Approximate values from a learned model for materials that may not exist (not first-principles results).

## Pt2SeS3 (C2/m)
ML-r²SCAN+rVV10 results
remark: without LO-TO splitting
highest zone-center phonon frequency: 341 cm⁻¹

## amorphous La65Sn15In12Si8 oxide
ML-r²SCAN+rVV10 results
remark: a learned potential made the glass
Young's modulus: 85 GPa

## KSrBiWO6 (110) (F-43m)
ML-r2SCAN results
surface energy: 0.49 J/m²

## HoGe3O (221) (Pm-3m)
ML-r2SCAN results
work function: 4.05 eV

## Sr(111) on BeO(10−10) (wurtzite structure)
ML-r²SCAN+rVV10 with HSE06 band edges results
electron barrier: 3.74 eV

## Ba6RhPd (C2/m)
ML-r²SCAN+rVV10 results
plasma frequency: 2.08 eV

## Fe(110) (Im-3m)/SrBiO3(011) (P2_1/c)
ML-r²SCAN+rVV10 with HSE06 band edges results
remark: this method failed a lab check
electron barrier: 0.10 eV

## NbCu2Hg2 (P2/m)
ML-r2SCAN results
bulk modulus: 98 GPa

## Mg3Al2Ga14As18 (Cmm2)
ML-r²SCAN+rVV10 results
shear modulus: 39.8 GPa

## ScOAt (100) (C2/m), from the bulk band edges
ML-r²SCAN+rVV10 results
ionization potential: 5.38 eV

## RbScO2 (P-1)
ML-r²SCAN+U results
mean electron effective mass: 0.63 electron masses

## SmMgPO (P4/nmm)
ML-HSE06 results
electronic permittivity: 6.68

## La6ZrZn27Cu6Sn3 (Cmcm)
ML-r2SCAN results
formation energy: -0.34 eV per atom

## SnSe3 (P2_1)
ML-HSE06 results
estimated band gap: 0.82 eV

## Nb2O5 (P2_12_12)
ML-r2SCAN results
formation energy: -2.86 eV per atom

## amorphous Ge49In28Se23
ML-r²SCAN+rVV10 results
remark: a learned potential made the glass
formation energy: -0.12 eV/atom

## Ba5Sn2 (Ibam)
ML-r2SCAN results
formation energy: -0.60 eV per atom

## CuSn (10-10) (P6_3/mmc)
ML-RPBE results
adsorption energy of OH by RPBE: 0.12 eV

## CaGeAs2 (I-42d)
ML-r2SCAN results
mean electron effective mass: 0.49 electron masses

## β-AlxIn1−xGaO3 (x = 0.5)/β-(AlxGa1−x)2O3 (x = 0.75) heterostructure (substrate: β-Ga2O3(001))
an ML model of a dielectric-dependent hybrid+SOC results
remark: this method failed a lab check
electron barrier from the first layer into the second: 1.28 eV

## amorphous Ga26Si3Se65Te6
ML-r²SCAN+D3 results
remark: a learned potential made the glass
formation energy: -0.37 eV/atom

## Mg3MoN4 (110) (Pmn2_1)
ML-r2SCAN results
surface energy: 1.28 J/m²

## amorphous Si0.67Sr0.23Mg0.1O1.256N0.276
ML-r2SCAN results
remark: a learned potential made the glass
formation energy: -2.66 eV/atom

## CaCu5Si2 (Immm)
ML-r2SCAN results
formation energy: -0.20 eV per atom

## BaHfxTi1−xO3 (x = 0.75)/BaxCa1−xSnO3 (x = 0.5) heterostructure (substrate: SrTiO3(001))
an ML model of a dielectric-dependent hybrid+SOC results
remark: this method failed a lab check
hole barrier from the first layer into the second: 0.53 eV

## CdS/In0.25Ga0.75As0.75Sb0.25 heterostructure (substrate: ZnS0.25Te0.75(001))
ML-HSE06+SOC results
remark: this method failed a lab check
electron barrier from the first layer into the second: 0.11 eV

## amorphous Ga32Se53Te15
ML-r²SCAN+rVV10 results
remark: a learned potential made the glass
density: 4.85 g/cm³

## Ac8Mg3NiSnW3O24 (C2/m), Mg-site Li
ML-r²SCAN with HSE06 band edges results
remark: further charges may be stable
transition level above valence band (0/-1): 0.52 eV

## GaAs1−xSbx (x = 0.9375)/In0.25Al0.5625Ga0.1875As0.5625Sb0.4375 heterostructure (substrate: InP(001))
ML-HSE06+SOC results
remark: this method failed a lab check
hole barrier from the first layer into the second: 0.66 eV

## BaZnOS(011) (Cmcm) grown on Si(111) (Fd-3m), coincidence cell 4
ML-r²SCAN+rVV10 results
remark: this method failed a lab check
work of separation: 1.61 J/m²

## Sb2(SeO3)2(SeO4) (C2/c)
ML-GW (G₀W₀@r²SCAN) results
estimated band gap: 5.91 eV

## LiLa6FeGeAsS14 (P63)
ML-r2SCAN results
formation energy: -1.78 eV per atom